Estimated by a model fitted to DFT

ML-r²SCAN+rVV10 predicts that Fm-3m BaS(100) with a P63/mmc Ti2InN(10-10) overlayer (remark: this method failed a lab check: work of separation) has a work of separation of 0.36 J m⁻².
ML-r²SCAN+rVV10 gives Pmc21 AlGaN2(010) [wurtzite (10-10)] with a Fddd Ag2SeO4(001) overlayer a work of separation of 1.7 J m⁻².
ML-r²SCAN+rVV10 gives R-3m RbLaS2(10-14) with a P6/mmm TaB2(10-11) overlayer (remark: this method failed a lab check: work of separation) a work of separation of 0.97 J m⁻².
ML-r²SCAN+rVV10 gives Fd-3m LiZn(111) with an Im-3m K(111) overlayer a work of separation of 0.5 J m⁻².
ML-r²SCAN+rVV10 predicts that Pm-3m VTc(110) on Pbcn MgNb2O6(010) (remark: this method failed a lab check: work of separation) has a work of separation of 2.03 J m⁻².
ML-r²SCAN+rVV10 predicts that Cmc21 Bi2GeO5(100) with a P6/mmm NbAu2(11-20) overlayer (remark: this method failed a lab check: work of separation) has a work of separation of 1.76 J m⁻².
ML-r²SCAN+rVV10 gives P63/mmc Tm(0001) with a P6/mmm LaGa2(0001) overlayer a work of separation of 2.95 J m⁻².
ML-r²SCAN+rVV10 gives Im-3m Mo(110) with an I-43m Pd16S7(110) overlayer a work of separation of 4.04 J m⁻².
ML-r²SCAN+rVV10 predicts that Fddd BaAu2P4(111) with an Im-3m Nb(110) overlayer (remark: this method failed a lab check: work of separation) has a work of separation of 2.5 J m⁻².
ML-r²SCAN+rVV10 predicts that Fd-3m C(111) with a Pnnm OsSb2(010) overlayer has a work of separation of 3.3 J m⁻².
ML-r²SCAN+rVV10 gives Pm-3m LaB6(111) with a Pm-3m TbHg(111) overlayer a work of separation of 2.16 J m⁻².
ML-r²SCAN+rVV10 predicts that Fm-3m Pb(100) with a Pbcn V2C(111) overlayer has a work of separation of 2.34 J m⁻².
ML-r²SCAN+rVV10 predicts that the Y(0001)/NaCl(001) (rock salt type) interface (remark: this method failed a lab check: a work of adhesion's change between two substrates) has a work of separation of 0.43 J m⁻².
ML-r²SCAN+rVV10 gives Pnma Sb2S3(100) with a Pnma SrTa2O6(100) overlayer a work of separation of 0.56 J m⁻².
ML-r²SCAN+rVV10 predicts that Fm-3m K2Pt(111) with an I4/mcm Zr2Ni(110) overlayer (remark: this method failed a lab check: work of separation) has a work of separation of 2.03 J m⁻².
ML-r²SCAN+rVV10 gives Fdd2 Ag2O3(010) with an I4/mmm K2HgO2(110) overlayer a work of separation of 1.75 J m⁻².
ML-r²SCAN+rVV10 gives F-43m CdTe(110) with a Fm-3m TiN(100) overlayer (remark: this method failed a lab check: work of separation) a work of separation of 0.43 J m⁻².
ML-r²SCAN+rVV10 gives P63/mmc NiSb(10-10) with a P63/mmc NbSe2(0001) overlayer a work of separation of 0.53 J m⁻².
ML-r²SCAN+rVV10 predicts that Pt(111) on Si-ended V3Si(111) (A15 structure) (remark: this method has passed no lab check, and failed one on pairs that react) has a work of separation of 4.97 J m⁻².
ML-r²SCAN+rVV10 gives P63/mmc Ru(0001) on R-3m Sb2Te3(0001) (remark: this method failed a lab check: work of separation) a work of separation of 1.99 J m⁻².
ML-r²SCAN+rVV10 gives Fm-3m NaCl(100) with a Pm-3m TiIr3(110) overlayer (remark: this method failed a lab check: work of separation) a work of separation of 0.64 J m⁻².
ML-r²SCAN+rVV10 gives R-3m RbLuS2(0001) with an I4/mcm Zr2Ni(110) overlayer (remark: this method failed a lab check: work of separation) a work of separation of 0.34 J m⁻².
ML-r²SCAN+rVV10 gives Fm-3m Ag(111) on Fm-3m Fe3Al(111) a work of separation of 2.53 J m⁻².
ML-r²SCAN+rVV10 predicts that P6/mmm AlB2(0001) on Pm-3n Nb3Au(110) has a work of separation of 4.87 J m⁻².